This document contains no calculations or measurements, only machine-learned estimates of what each named method would give. Some random noise has been added.

Within ML-DFT-HSE06, the binding energy (positive if they attract) (between neutral defects) for a vacancy of Si next to Cr on Ge's site in zinc-blende SiGe (F-43m, an ordered alloy) comes to 1.86 eV.
The binding energy Eb (neutral pair from neutral constituents, positive = bound) that ML-DFT-HSE06 assigns to a defect pair of F in an interstitial position and Sn at a substitutional site in diamond-cubic germanium is 1.0 eV.
System: a vacancy whose nearest neighbours include two Be in diamond cubic silicon (#227) with the Cu interstitial attached; functional: ML-DFT-HSE06; trapping energy (energy released when the neutral cluster binds one more neutral interstitial): about 3.10 eV.
Q: What is the ML-DFT-HSE06 pairing energy for neutral defects (> 0 is attractive) for a defect pair of substitutional zirconium and the vanadium interstitial in elemental silicon-I? A: 1.3 eV.
The ML-DFT-HSE06 binding energy (> 0 is attractive) for neutral pair from neutral constituents for a complex of a substitutional Na impurity and a substitutional Re impurity in diamond-cubic germanium (Fd-3m, no. 227) is 1.4 eV.
If you need the binding energy Eb (positive = bound) for neutral pair from neutral constituents for interstitial Al next to interstitial N in diamond cubic Si (Fd-3m), ML-DFT-HSE06 gives about 2.6 eV.
The ML-DFT-HSE06 functional places the binding energy (positive if they attract) (between neutral defects) for H on Ge's site next to W on Ge's site in diamond-cubic Ge (Fd-3m) at 2.0 eV.
Within the ML-DFT-HSE06 approximation, the total binding energy for a dopant-vacancy complex of composition SbGaV in diamond-cubic Ge (Fd-3m) (remark: all defects neutral) takes the value about 1.9 eV.
The ML-DFT-HSE06 result for the full dissociation energy (cost of separating the cluster into a vacancy and individual dopants, all neutral) of a monovacancy with three Sn and one Al substituted in its first shell in α-Ge is 2.4 eV.
Result for a nearest-neighbor Se_Si–W_Si pair in diamond cubic elemental silicon, ML-DFT-HSE06 level, binding energy (positive if they attract) (between neutral defects): 2.0 eV.
We consider Fe on Ge's site next to Ta on Ge's site in zinc-blende SiGe (F-43m, an ordered alloy), for which the ML-DFT-HSE06 association energy (neutral defects, positive = bound) is 1.30 eV.
Question: For Cl on Ge's site next to interstitial Cr in diamond-cubic Ge (Fd-3m), what is the binding energy (positive if they attract) (between neutral defects) in ML-DFT-HSE06? Answer: about 1.9 eV.
If you need the binding energy (positive if they attract) (between neutral defects) for the (Cu_Ge + As_Ge) complex in α-germanium, ML-DFT-HSE06 gives about 1.4 eV.
[ML-DFT-HSE06] The Eb for neutral defects (energy released on pairing) for interstitial C next to interstitial Mn in diamond-cubic Ge (Fd-3m) is 2.4 eV.
For Mn on Ge's site next to interstitial Na in zinc-blende SiGe (F-43m, an ordered alloy), ML-DFT-HSE06 gives the binding energy Eb (positive = bound) for neutral pair from neutral constituents as 1.44 eV.
Turning to Zr replacing Ge neighboring an interstitial Nb atom in zinc blende Si<sub>0.5</sub>Ge<sub>0.5</sub> (ordered alloy), the ML-DFT-HSE06 binding energy (positive if they attract) (between neutral defects) amounts to 1.20 eV.
The ML-DFT-HSE06 data give the pairing energy (energy cost of separating the pair) for neutral defects for the scandium–platinum complex (Sc_i–Pt_Si) in elemental silicon-I as about 1.7 eV.
Applied to an interstitial Fe atom trapped by a dopant-vacancy complex of composition Sb2V in diamond-cubic Ge (Fd-3m) (remark: all defects neutral), ML-DFT-HSE06 gives the binding energy of the added interstitial as 3.3 eV.
